Surrogate-model predictions

ML-r2SCAN+rVV10 run on NiSi(111) on a Zr(10-10) substrate finished: work of separation = 4.23 J/m²
ML-r2SCAN+rVV10 run on Pm-3m ScPd3(100) on Pnnm CuSe2(101) finished: work of separation = 2.81 J/m²
ML-r2SCAN+rVV10 run on CuAu(101)–B-ended Mo₂B(001) interface (remark: this method has passed no lab check, and failed one on pairs that react) finished: work of separation = 3.16 J/m²
ML-r2SCAN+rVV10 run on Pd₂Si(10-10) on a ThSiO₄(100) substrate (remark: this method failed a lab check: work of separation) finished: work of separation = 1.27 J/m²
ML-r2SCAN+rVV10 run on Cr₅B₃(112) on a Ru₇B₃(0001) substrate finished: work of separation = 5.82 J/m²
ML-r2SCAN+rVV10 run on LaCuO₃(01-12) on a NaNO₃(10-14) substrate (remark: this method failed a lab check: work of separation) finished: work of separation = 0.82 J/m²
ML-r2SCAN+rVV10 run on CuPd(110)–LiYF₄(112) interface (remark: this method failed a lab check: a work of adhesion's change between two substrates) finished: work of separation = 0.5 J/m²
ML-r2SCAN+rVV10 run on CoB(001) on a HgIn(10-14) substrate finished: work of separation = 2.32 J/m²
ML-r2SCAN+rVV10 run on Fm-3m Cu(111) on I4/mmm WSi2(001) finished: work of separation = 3.42 J/m²
ML-r2SCAN+rVV10 run on CoAl(110) on a Bi₁₂GeO₂₀(110) substrate (remark: this method failed a lab check: work of separation) finished: work of separation = 1.79 J/m²
ML-r2SCAN+rVV10 run on Ce(001)–Na₂O(110) interface (remark: this method failed a lab check: a work of adhesion's change between two substrates) finished: work of separation = 1.55 J/m²
ML-r2SCAN+rVV10 run on Co₂MnSn(110) on a Cu(111) substrate finished: work of separation = 3.22 J/m²